Estimates, from a fitted model

ML-estimated bulk modulus [gigapascals]
Cu2O4Si | 100
KSe | 18
Al5SbO9 | 110
Mo2NiO5 | 160
La3Co2O7 | 140
Ba1.97Sr0.03YCu3O6.85 | 110
Fe3P2S8 | 39
LaGe3 | 67
Bi9H8S (P21/c) | 26
Co(BrO3)2 | 24
LaAl0.71Ni4.29 | 120
NaCr(SiS3)2 | 37
Si4Sn3O14 | 100
Fe(ClO3)3 | 23
Hf3Mn8Au | 150
AlMoIr | 230
Ti1.015S1.2Se0.8 | 42
Rb3Na5Sc2Au2F20 | 36
AlNNb2 | 200
K2VSiO5 | 62
Sr3FeS2O10 | 78
NaLuSi2O6 | 100
ZnSb2S4 | 25
CrGeRuO6 | 220